| compound | space group | functional | remark | estimated gap slope with log volume [eV] |
|---|---|---|---|---|
| CsAcSe$_{4}$ | P4/nbm | ML-r²SCAN+rVV10 | - | 0.72 |
| In10Mo3O24 | C2 | ML-r2SCAN meta-GGA | - | -0.99 |
| K$_{3}$Rb$_{21}$Fe$_{7}$BO$_{24}$ | R3m | ML-r2SCAN meta-GGA | - | -2.91 |
| CrNiF5 | C2/c | ML-r2SCAN meta-GGA | - | -1.01 |
| NaCl | Pm-3m | ML-r²SCAN+rVV10 | - | -4.93 |
| Pt$_{14}$H$_{30}$CuN$_{2}$O$_{16}$ | P$\bar{1}$ | ML-r²SCAN+U+rVV10 | - | 0.07 |
| Ni$_{2}$Al$_{6}$O$_{11}$ | P$\bar{1}$ | ML-r²SCAN+U | - | -0.48 |
| YSe$_{2}$F | P$\bar{1}$ | ML-r2SCAN meta-GGA | - | 2.94 |
| Gd$_{12}$SnPt$_{4}$S$_{28}$ | P1 | ML-r2SCAN meta-GGA | - | 0.19 |
| BaSrZn2F8 | I41/a | ML-r²SCAN+U | - | -2.50 |
| Ba$_{3}$Ca$_{3}$MgTe$_{7}$ | P4/mmm | ML-r²SCAN+rVV10 | - | 2.19 |
| Bi$_{4}$MgO$_{8}$ | P1 | ML-r2SCAN meta-GGA | - | 0.40 |
| Sr$_{2}$NbN$_{3}$ | Cmce | ML-r2SCAN meta-GGA | - | -0.37 |
| Be$_{4}$GeTe$_{5}$ | P6$_{3}$mc | ML-r²SCAN+rVV10 | - | 1.68 |
| LiMgH3 | Pnma | ML-r2SCAN meta-GGA | - | -0.96 |
| CaSn(SbO$_{4}$)$_{2}$ | C2/m | ML-r2SCAN meta-GGA | - | -4.40 |
| Y3GaTe6W3Se6 | C2/c | ML-r²SCAN+rVV10 | - | 1.07 |
| Ba$_{2}$SmSbO$_{6}$ | P2$_{1}$/c | ML-r2SCAN meta-GGA | 4f levels left out | -9.46 |
| CaGaNbO$_{5}$ | C2/c | ML-r2SCAN meta-GGA | - | -1.72 |
| BaPdW2O8 | C2 | ML-r2SCAN meta-GGA | - | 1.03 |
| SrAg2GeTeO3 | I4/mmm | ML-r2SCAN meta-GGA | - | -3.69 |
| MgTiTeO6 | P-31c | ML-r2SCAN meta-GGA | - | -0.67 |
| CaMnFeO$_{4}$ | P$\bar{6}$ | ML-r²SCAN+U+rVV10 | - | 0.35 |
| MgO$_{2}$ | Pnnm | ML-r2SCAN meta-GGA | - | -2.62 |